Learned estimates of DFT results for materials that may not exist:

Ta2NiGa2 (P4/mbm) | ML-DFT (r2SCAN) | electronic density of states at the Fermi level N(EF): 0.388 per eV per atom
Hf3Ti9Nb4C4 (P-3m1) | ML-DFT (r2SCAN) | atomization energy per atom: 6.31 eV per atom
MoSe2 (P6_3/mmc), niobium-on-molybdenum substitution, in the growth regime where the defect forms most readily | ML-r²SCAN+rVV10 with HSE06 band edges (remark: further charges may be stable) | charge-state 0 formation energy (EF at the VB maximum): 0.27 eV
AcLaCdCuPb2O6 (P-1) | ML-r²SCAN shifted to the HSE06 gap | real part of the refractive index for E ∥ c at 589 nm: 2.48
TiAl2O6 (Cm) | ML-r²SCAN+U | linear pressure coefficient of Eg: 11 meV/GPa
ScNiTe8Pt6S8 (C2/m) | ML-r²SCAN+rVV10 | √⟨v_F²⟩: 3.28 ×10⁵ m/s
CuSiSe3 (C2/m) | ML-r²SCAN+rVV10 | interband ε2 at 1.25 eV: 3.67
Bi2Cu3Al5 (Ibam) | ML-DFT (r2SCAN) | interband ε2 at 0.75 eV: 57